Values estimated by a neural network for possibly hypothetical materials:

Ru3Co on amorphous ZrO2 with 2 O/nm² between them
functional: ML-r²SCAN
remark: a learned potential made the glass
unrelaxed work of separation: 2.14 J/m²

MgHf/a-ZrO2 interface
functional: ML-r²SCAN
remark: a learned potential made the glass
unrelaxed work of separation: 2.58 J/m²

Ir3Y/a-ZrO2 interface
functional: ML-r²SCAN
remark: a learned potential made the glass
unrelaxed work of separation: 3.19 J/m²

Ag3Ti/a-Al2O3 interface, with 2 O/nm² at the interface
functional: ML-r²SCAN
remark: a learned potential made the glass
unrelaxed work of separation: 2.01 J/m²

PbSi3/a-HfSiO4 interface
functional: ML-r²SCAN
remark: a learned potential made the glass
unrelaxed work of separation: 0.59 J/m²

largely disordered AgAl/a-Al2O3 interface
functional: ML-r²SCAN
remark: a learned potential made the glass
unrelaxed work of separation: 1.72 J/m²

AgRe on amorphous ZrO2 with 4.5 O/nm² between them
functional: ML-r²SCAN
remark: a learned potential made the glass
unrelaxed work of separation: 2.20 J/m²

Ta3Zn/a-SiO2 interface
functional: ML-r²SCAN
remark: a learned potential made the glass
unrelaxed work of separation: 1.32 J/m²

CoPb on amorphous Al2O3
functional: ML-r²SCAN
remark: a learned potential made the glass
unrelaxed work of separation: 0.18 J/m²

largely disordered MgRu/a-Al2O3 interface, with 2 O/nm² at the interface
functional: ML-r²SCAN
remark: a learned potential made the glass
unrelaxed work of separation: 3.61 J/m²

crystalline MoZrC2/a-Al2O3 interface
functional: ML-r²SCAN
remark: a learned potential made the glass
unrelaxed work of separation: 1.31 J/m²

crystalline W3YN4/a-ZrO2 interface
functional: ML-r²SCAN
remark: a learned potential made the glass
unrelaxed work of separation: 2.28 J/m²